Machine-learning estimates, not calculations

1. monoclinic hafnium oxide (space group P2₁/c), Vac_O–Te_O center: ML-estimated HSE06 E_bind for Fermi energy at the conduction band edge (positive if bound) 1.24 eV